Estimated by a model fitted to DFT

TiSe(10-10) [P63/mmc]/NbIr(101) [P4/mmm] interface by ML-predicted r2SCAN+rVV10 => separation work 2.4 J/m²
PaAs2(001) [P4/nmm]/Ni2B(110) [I4/mcm] interface by ML-predicted r2SCAN+rVV10 => separation work 3.1 J/m²
K(100) [Im-3m]/Mo(110) [Im-3m] interface by ML-predicted r2SCAN+rVV10 => separation work 1 J/m²
Nb6C5(11-1) [C2/m]/WB(001) [I41/amd] interface by ML-predicted r2SCAN+rVV10 => separation work 3.6 J/m²